Predictions of a model fitted to DFT for real and hypothetical materials (not first-principles results)

Ca3Y6Sb4As8Pd3 (space group P-4m2)
functional: ML-r2SCAN
shear modulus: 37.6 GPa